To the reader: each result here is what a machine-learned model estimates the named functional would give, not a calculation or measurement. Some random noise has been added.

Using ML-predicted HSE, we find that the binding energy (positive if they attract) (between neutral defects) for the As_Ge-Zn_Ge complex in diamond-cubic germanium is about 1.42 eV.
In this work, the interstitial trapping energy for the complex formed when a single copper interstitial joins a monovacancy with two Sb substituted in its first shell in silicon-I (remark: all defects neutral) at the ML-predicted HSE level is 3.55 eV.
Within the ML-predicted HSE approximation, the pair binding energy (neutral defects, positive = bound) for Fe_i-Nb_i in germanium (Ge) takes the value 1.86 eV.
Question: For the complex formed by W on the Si site and Ag on the Ge site in zincblende SiGe (F$\bar{4}$3m, ordered alloy phase), what is the association energy (neutral pair from neutral constituents, energy cost of separating the pair) in ML-predicted HSE? Answer: 0.7 eV.
Using ML-predicted HSE, we find that the binding energy E_b (neutral pair from neutral constituents, energy cost of separating the pair) for Sr on Si's site next to interstitial H in diamond cubic Si (Fd-3m) is 2.56 eV.
As for the sodium-cobalt pair (Naᵢ–Coᵢ) in Ge, the pairing energy (neutral defects, positive means attraction) with ML-predicted HSE comes out at 1.2 eV.
The ML-predicted HSE prediction for the total binding energy of a single GaSn2V defect in Ge (remark: all defects neutral) is 2.11 eV.
For the vacancy-dopant cluster binding energy (amount by which the neutral cluster lies below all its isolated neutral parts) for the dopant-decorated vacancy BeS3V in elemental silicon (Si), the ML-predicted HSE value is 10.0 eV.
For the molybdenum-sulfur pair (Mo_i–S_i) in Si, the pairing energy (positive if bound) for neutral defects expected from ML-predicted HSE is 0.8 eV.
What does ML-predicted HSE give for the binding energy (positive if they attract) (between neutral defects) of Se_Si–Na_i in zinc-blende Si0.5Ge0.5 (ordered alloy)? 0.5 eV.
The ML-predicted HSE value of the overall binding energy for a vacancy decorated with three Ga and one In on adjacent substitutional sites in diamond cubic Si (Fd-3m) (remark: all defects neutral) is about 5.78 eV.
Based on ML-predicted HSE, the total complex binding energy (summed formation energies of the neutral constituents minus that of the neutral cluster) for a monovacancy with three Al and one Sn substituted in its first shell in diamond cubic Si (Fd-3m) is estimated at 4.49 eV.
